ML-r2SCAN+rVV10 gives hexagonal Zr5Al3C(10-10) on hexagonal yttrium diboride (10-11) (remark: this method failed a lab check) a work of separation W_sep of 2.8 J/m2. ML-DFT (r2SCAN) gives La5Ni in Cm a ΔHf of -0.1 eV per atom. ML-r2SCAN with HSE06 band edges predicts that a native Mg interstitial in SrMg5As4 in P-3m1, no. 164 (under the most favorable growth conditions for the defect) (remark: further charges may be stable) has a formation energy ΔEf with the Fermi level at the center of the bandgap of 0.8 eV. ML-DFT (r2SCAN) gives the (11-20) surface plane of Mg21Zn3Cd8Te32 in R3m, no. 160 an E_vac − E_VBM of 5.7 eV. ML-r2SCAN+rVV10 gives hexagonal Mo2GaC(0001) on A15 tungsten(111) (remark: this method failed a lab check) a work of separation W_sep of 6.1 J/m2. ML-r2SCAN+rVV10 predicts that the (110) surface of Ba4SiAs4 in P-43n has an E_vac − E_VBM of 2.8 eV. ML-DFT (r2SCAN) gives Al8SbAs7 in F-43m, no. 216 a B0 of 73 GPa. ML-r2SCAN+rVV10 predicts that Th11Se12Te10 in I4/mmm, no. 139 has a modulus of rigidity (G) of 34 GPa. ML-r2SCAN+rVV10 predicts that ZnAl2SiP4 in I-42m has a modulus of rigidity (G) of 55 GPa. ML-DFT (r2SCAN) predicts that the (010) surface plane of barium fluoride (BaF2) in Pnma, no. 62 has a γ_surf of 0.5 J/m2. ML-DFT (r2SCAN) predicts that melt-quenched amorphous Co59Ta4B33C4 (at.%) (remark: a learned potential made the glass) has a mass density of 8.5 g cm⁻³. ML-DFT (r2SCAN) gives CaRuSn2 in Cmcm, no. 63 a B0 of 78 GPa. ML-DFT (r2SCAN) predicts that the (110) surface plane of ZnBe4O5 in Imm2, no. 44 has an E_vac − E_VBM of 6.4 eV. ML-hybrid DFT (HSE06) gives glassy (SiO2)0.876(TiO2)0.093(Y2O3)0.031 (remark: a learned potential made the glass) an estimated band gap Eg including band-tail states of 5.1 eV. ML-DFT (r2SCAN) gives AuInAl in R-3m, no. 166 a ΔHf of -0.3 eV per atom. ML-DFT (r2SCAN) gives the (116) surface plane of Cu6Sn3ZnNi2S12 in I-4, no. 82 a γ_surf of 0.6 J/m2. ML-r2SCAN with HSE06 band edges predicts that F on O's site in La5O2NS4 in C2/m (remark: further charges may be stable) has a charge-state transition level (+/0) referenced to the VBM of 2.2 eV. ML-hybrid DFT (HSE06) predicts that CrTiIrO6 in P42nm has an estimated band gap of 0.8 eV. ML-r2SCAN+rVV10 predicts that amorphous Lu83B13Zr4 oxide (remark: a learned potential made the glass) has a Young's modulus of elasticity of 116 GPa. ML-HSE06 + spin-orbit coupling gives GaSb0.4375As0.5625/indium phosphide grown on In0.625Al0.375As(001) (remark: this method failed a lab check) a conduction band step from the first layer to the second layer of -0.1 eV. ML-r2SCAN with HSE06 band edges gives the interface between YPt2 and silicon(110) (remark: this method failed a lab check) an Ec − EF at the interface of 0.6 eV. ML-r2SCAN with HSE06 band edges gives a N dopant on an O site in silver sulfite (Ag2SO3) in P21/c, no. 14 (remark: further charges may be stable) a charge-state transition level (+/0) referenced to the VBM of 0.5 eV. ML-DFT (r2SCAN) gives crystalline IrZn on hafnium oxide, with 2 interfacial O atoms per nm² (remark: a learned potential made the glass) a work of separation with slabs frozen at the interface geometry of 2.0 J/m2. ML-DFT (r2SCAN) gives SmRu3Si2 in Pm-3m, no. 221 a B0 of 195 GPa. ML-hybrid DFT (HSE06) gives amorphous Si52La38Ti10 oxide (remark: a learned potential made the glass) an estimated band gap Eg including band-tail states of 5.0 eV. ML-DFT (r2SCAN) gives the interface between iron and aluminum phosphide (001) an interfacial energy of 3.5 J/m2. ML-DFT (r2SCAN) gives La3SiSn3PdPt2 in P-4m2, no. 115 an ωp of 3.4 eV. ML-r2SCAN+rVV10 predicts that glassy Hf0.72Al0.23Zr0.05O1.72N0.11 (remark: a learned potential made the glass) has a Young's modulus of elasticity of 156 GPa. ML-r2SCAN+rVV10 predicts that BiAsSe4 in C2/c, no. 15 has a CBM effective mass of 0.4 m0. ML-r2SCAN+rVV10 gives chalcopyrite-type zinc tin antimonide (110) on trigonal IrGe4(10-11) (remark: this method failed a lab check) a work of separation W_sep of 1.3 J/m2. ML-DFT (r2SCAN) predicts that amorphous Mg49Si38Y13 oxide (remark: a learned potential made the glass) has an estimated band gap Eg including band-tail states of 4.3 eV. ML-r2SCAN with HSE06's shift predicts that glassy Ge32Te35S33 (at.%) (remark: a learned potential made the glass; this method failed a lab check) has an estimated optical band gap (Tauc) of 0.9 eV.